# Approximate values from a learned model for materials that may not exist

[ML-r²SCAN] As2 Ca1 Ni1 O6 [R-3]: modulus of rigidity = 42.2 GPa